Values estimated by a neural network for real and hypothetical materials.

[ML-DFT (r2SCAN)] PdIrSn2 (P21/m): V/N = 19.5 Å^3/atom
[ML-DFT (r2SCAN)] HfFe4Ge6 (Fmm2, #42): largest sphere-integrated spin magnetic moment = 1.17 Bohr magnetons
[ML-r2SCAN+rVV10] I4/mmm BaO2(001) on F-43m InP(110): shortest interatomic distance across the interface = 2.16 Å
[ML-r2SCAN+rVV10] CaAu2GaS4 (I222, #23): ε2 at 1.25 eV excluding the intraband (Drude) term = 2.54
[ML-r2SCAN and r2SCAN+rVV10] PdBrCl3 (P1, #1): electronic contribution to the polarizability = 19.7 Å³ per formula unit
[ML-DFT (r2SCAN)] LiMgP (F-43m, #216), 300 K: ω at 50% κph accumulation = 113 cm⁻¹
[ML-r2SCAN shifted to the HSE06 gap] TlY2BiO7 (C2221): direct absorption edge (α = 1 μm⁻¹) = 2.61 eV
[ML-DFT (r2SCAN)] MnAu3Sn4 (Cmce): stiffness matrix element C11 = 113 GPa
[ML-DFT (r2SCAN)] CaAl2Ga5Fe3Au2 (I4mm, #107): ΔHf (incl. SOC) = -0.26 eV/atom
[ML-DFT (r2SCAN)] Ca3Au2Zn4 (C2/m, #12): real part of the dielectric function at 633 nm = -11.2
[ML-DFT (r2SCAN)] La2IrSb3Ti4 (P-4m2, #115): cohesion energy calculated with SO coupling = 4.89 eV/atom
[ML-DFT (r2SCAN)] Y3Sb5O12 (I-43m, #217): K = 74 GPa
[ML-DFT (r2SCAN)] InMoO6 (C2/m, #12), 300 K: ω at 90% κph accumulation = 191 cm⁻¹
[ML-r2SCAN+rVV10 shifted to the HSE06 gap] TaOF3 (P42/mnm): direct absorption edge (α = 1 μm⁻¹) = 5.83 eV
[ML-DFT (r2SCAN)] Ba2Zr3O8 (C2/m, #12): K = 103 GPa
[ML-r2SCAN+rVV10] Y3InSe2 (C2/c): universal anisotropy factor AU = 1.40